Estimates, from a fitted model

CdAg2SnTe4 has an ML-estimated E_g that is 0.52 eV.
Rb1.4Li0.6Zn2S3O12 has an ML-estimated refractive index that is 1.58.
RbAl2ZnFeO6 has an ML-estimated E_g that is 2.5 eV.
Sn0.92In0.08S has an ML-estimated E_g that is 0.79 eV.